Machine-learning estimates, not calculations

formula; space group; system; theory; remark; result
ZrO2; -; +2 state of Ru(i), tetragonal; ML-HSE06; -; hopping barrier for long-range diffusion 2.48 eV
monoclinic HfO2; P2_1/c, #14; magnesium substitutional on hafnium complexed with an interstitial vanadium atom; ML-HSE; shallow levels aren't counted; (2−/−) charge transition level above the VBM 4.69 eV